All values below are estimates from a machine-learned model of what the named method would give, not calculations or measurements. Some random noise has been added.

The segregation energy (energy change on moving the dopant from inside the semiconductor to its most stable interface site) that ML-estimated DFT (r2SCAN) assigns to a substitutional In atom where Ru2Si meets SiGe(110) (remark: an idealized interface) is about -1.4 eV.
Note on substitutional Sn on the Ge site in the interfacial region of TiCu2Al/Ge(111) (remark: an idealized interface): dopant segregation energy with ML-estimated DFT (r2SCAN) is about -0.1 eV.
The ML-estimated DFT (r2SCAN) data give the segregation energy (dopant energy at the best interface site minus that inside the semiconductor) for an interface between ZrGe2 and SiGe(001) containing a single Ti interstitial (remark: an idealized interface) as -2.12 eV.
The short answer is that the ML-estimated DFT (r2SCAN) segregation energy (best interface site versus semiconductor bulk, negative values favour pile-up) for an extra Cu atom between lattice sites at the plane of contact between Re2P and Si(001) (remark: an idealized interface) is -1.4 eV.
If ML-estimated DFT (r2SCAN) is used for the Co_i defect at the interface that Si(110) forms with Ta (remark: an idealized interface), the resulting solute segregation energy (energy with the dopant at its preferred interface site less that with it in the semiconductor) is about -2.59 eV.
